Formula, Functional, Remark, EWF [eV]
W3Mg on a-SiO2, ML-DFT-r2SCAN, a learned potential made the glass; this method failed a lab check, 3.45
AlIn on a-ZrO2, ML-DFT-r2SCAN, a learned potential made the glass; this method failed a lab check, 3.71
In3Ni on amorphous ZrO2, ML-DFT-r2SCAN, a learned potential made the glass; this method failed a lab check, 4.02
Au3Cr on a-Al2O3, ML-DFT-r2SCAN, a learned potential made the glass; this method failed a lab check, 4.65
largely disordered LuTi on amorphous Al2O3 with 2 O/nm² between them, ML-DFT-r2SCAN, a learned potential made the glass; this method failed a lab check, 3.26
AgSr on a-Al2O3, ML-DFT-r2SCAN, a learned potential made the glass; this method failed a lab check, 3.28
"Ba3Ti on a-ZrO2, interfacial oxygen 7 nm⁻²", ML-DFT-r2SCAN, a learned potential made the glass; this method failed a lab check, 3.50
Cr3Ni on a-Al2O3, ML-DFT-r2SCAN, a learned potential made the glass; this method failed a lab check, 4.20
largely disordered LaY on amorphous Al2O3, ML-DFT-r2SCAN, a learned potential made the glass; this method failed a lab check, 3.29
CuMg on a-Al2O3, ML-DFT-r2SCAN, a learned potential made the glass; this method failed a lab check, 3.42
"crystalline VWN2 on a-ZrO2, interfacial oxygen 2 nm⁻²", ML-DFT-r2SCAN, a learned potential made the glass; this method failed a lab check, 4.17
"Al3Ga on a-Al2O3, interfacial oxygen 4.5 nm⁻²", ML-DFT-r2SCAN, a learned potential made the glass; this method failed a lab check, 3.62
Co3Pt on a-HfO2, ML-DFT-r2SCAN, a learned potential made the glass; this method failed a lab check, 4.51
Ni3La on amorphous HfO2 with 7 O/nm² between them, ML-DFT-r2SCAN, a learned potential made the glass; this method failed a lab check, 3.96
largely disordered Zr3Rh on a-HfSiO4, ML-DFT-r2SCAN, a learned potential made the glass; this method failed a lab check, 3.89
largely disordered RuY on a-HfSiO4, ML-DFT-r2SCAN, a learned potential made the glass; this method failed a lab check, 3.70